Approximate values: calculated results with some random noise added.

Q: What is the approximate DFT-r2SCAN W_sep (unrelaxed) for a largely disordered LuV electrode on amorphous ZrO2, with 4.5 interfacial O atoms per nm² (remark: a learned potential made the glass)? A: 4.18 J/m2.
This section concerns the Sb(0001)/rock salt-type ZrN(001) interface, whose work of separation in approximate r²SCAN+rVV10 is about 0.97 J/m2.
Modelling interstitial copper at the interface of germanium grown on (110)-oriented silicon (1.59·10¹⁴ at./cm²) (remark: another sort of site lies lower) with approximate DFT-r2SCAN, one finds that the energy of segregation from the silicon interior to the interface is -0.03 eV.
Approximate DFT-HSE06 puts the metastable (3+/2+) thermodynamic transition level below the conduction band edge for an iron–carbon defect pair (Fe_Ga–C_O) in β-Ga2O3 at about 1.43 eV.
In the approximate DFT-r2SCAN description of Pt_i diffusion in fluorite-type CaF2 (net charge 0), the 3D migration energy barrier E_m is about 0.56 eV.
We report the approximate DFT-r2SCAN pair binding energy (S_O^{2+} + Ti_Hf^{0} → (S_O–Ti_Hf)^{2+}, isolated defects minus complex) for a titanium–sulfur defect pair (Ti_Hf–S_O) in monoclinic HfO2 as about 0.7 eV.
[approximate DFT-r2SCAN] The solute-vacancy binding energy (positive = attractive) for diffusion of aluminum-site germanium via aluminum vacancies in Al is about 0.18 eV.
The hole barrier from InAs0.6875P0.3125 into InAs obtained with approximate HSE06 + spin-orbit coupling for InAsP (P fraction 0.3125)/InAs, coherently strained to (001)-oriented GaSb is about 0.14 eV.
With approximate DFT-HSE06, the 3D migration energy barrier E_m for Ta_i diffusion in GaP (net charge 0, unpaired electrons: 1) (remark: The search reached its limit of time before it had tried every likely hop, so a lower path is likelier than usual; If the spin changes on the way, to 3 unpaired electrons, the barrier in r2SCAN could be as low as 1.66 eV; If the spin changes on the way, to 3 unpaired electrons, the barrier in HSE06 could be as low as 1.70 eV) is about 2.27 eV.
With exchange and correlation described by approximate HSE06 + spin-orbit coupling, the dopant segregation energy referenced to the bulk for S_Si in the film at the a-Ti0.50Si0.50/Si interface (wide sample 10, site 8, coordination: 5 Ti, 4 Si) is -1.62 eV.
Q: What is the approximate r²SCAN with hybrid band edges hole barrier from GaN into Nb1O1.82N0.45 for an amorphous NbO1.82N0.45/GaN gate stack (remark: a learned potential made the glass)? A: about 0.4 eV.
Density functional theory with approximate DFT-HSE06 puts the ΔE_seg (Si0.25Ge0.75 bulk → interface) for the Ge/Si0.25Ge0.75(001) heterojunction with an interfacial Ge or Si atom replaced by N (1.59·10¹⁴ at./cm²) (remark: another sort of site lies lower; the alloy is an ordered stand-in) at 0.0 eV.
Within the approximate DFT-HSE06 approximation, the ΔE_seg (GaN bulk → interface) for S_N at the Al0.25Ga0.75N/GaN(0001) interface (2.85·10¹⁴ at./cm²) takes the value about -0.02 eV.
The energy of segregation from the silicon interior to the interface that approximate DFT-r2SCAN assigns to an interfacial N_Ge or N_Si defect in the Si0.5Ge0.5/Si(001) heterostructure (1.69·10¹⁴ at./cm²) (remark: another sort of site lies lower; the alloy is an ordered stand-in) is about -0.05 eV.
